{"compound": "Ca3SeO6", "space_group": "R3", "method": "ML-r2SCAN meta-GGA", "hole mass (along c) [m_e]": 5.5}
{"compound": "NH5FeAs3O10", "space_group": "C2/c", "method": "ML-r2SCAN+U", "hydrostatic bulk modulus [GPa]": 36}
{"compound": "Zn8TeSe7", "space_group": "F-43m", "system": "F on the Se site, in the growth environment that most promotes this defect", "method": "ML-r2SCAN with HSE06 band edges", "remark": "further charges may be stable", "formation energy with Fermi level at valence band top (charge +1) [eV]": 0.15}
{"compound": "Ta2W15In2Sb", "space_group": "Pmm2", "method": "ML-r2SCAN meta-GGA", "Debye temperature [K]": 329}